Estimates from a network trained on simulations (not first-principles results)

| compound | symmetry | method | estimated lowest direct energy gap with spin–orbit effects [eV] |
|---|---|---|---|
| AlRbPo2 | I4/mcm, No. 140 | ML-HSE | 1.47 |
| MgNa2B4N4H20 | I4_1/a, No. 88 | ML-HSE | 6.54 |
| AlInZnTe4 | I-4, No. 82 | ML-HSE | 1.75 |
| SnAlCa2As | P2_1/m, No. 11 | ML-HSE | 0.71 |
| Pb2Mg2KCs3 | Pm, No. 6 | ML-HSE | 0.35 |
| RhCdRbCl6 | P312, No. 149 | ML-r2SCAN+rVV10 | 2.21 |
| magnesium iodide | P3m1, No. 156 | ML-r2SCAN+rVV10 | 3.86 |
| NaAgHfBr6 | P-31c | ML-r2SCAN+rVV10 | 2.68 |
| TiTl2Br2Cl4 | I4/mmm, No. 139 | ML-HSE | 2.73 |
| double antiperovskite Na6OSI2 | - | ML-r²SCAN | 2.88 |
| Ba2Ge3O8 | C2/m, No. 12 | ML-GW (G0W0 from r2SCAN) | 5.52 |
| HgBeTe2 | P42/m | ML-HSE | 1.88 |
| Bi3Ni6K2Fr4Sb3 | P-1, No. 2 | ML-r2SCAN+rVV10 | 0.68 |
| Na6Ge2Se7 | R32, No. 155 | ML-HSE | 2.67 |
| Sr2IBrF2 | P4mm, No. 99 | ML-r2SCAN+rVV10 | 4.85 |
| ReCuNaCl6 | P2_1, No. 4 | ML-HSE | 2.21 |
| Ru2MgTe5 | P1, No. 1 | ML-HSE | 0.89 |
| Sn2ZrO6 | P-31m | ML-r²SCAN | 3.82 |
| ZrRa3Se5 | I4/mcm, No. 140 | ML-HSE | 2.25 |
| HfRb2IBr5 | I4mm, No. 107 | ML-r2SCAN+rVV10 | 2.79 |
| GaNO4 | I-4, No. 82 | ML-HSE | 6.22 |
| Nb3IrP6O24 | R3, No. 146 | ML-r²SCAN | 1.18 |
| C12H14Cl4B4O2Pt | P-1, No. 2 | ML-r2SCAN+rVV10 | 2.45 |
| Tl2SI2F4 | I4/m, No. 87 | ML-HSE | 2.39 |
| HfGa5Lu3O14 | P321, No. 150 | ML-HSE | 5.23 |
| BeSnSb2 | I-42d | ML-HSE | 0.74 |
| C22H34Br6N2Cu2 | P-1 | ML-r2SCAN+rVV10 | 1.38 |
| IrNaRb2I6 | P-3m1, No. 164 | ML-HSE | 2.34 |
| HfMgGeO5 | C2/c, No. 15 | ML-r²SCAN | 4.34 |
| Sc3LaCa2Br16 | Pbcn, No. 60 | ML-r2SCAN+rVV10 | 3.09 |
| BiNaRb2Br6 | P2_1/c, No. 14 | ML-r2SCAN+rVV10 | 2.84 |
| ScAuBaTe3 | Cmcm, No. 63 | ML-HSE | 0.89 |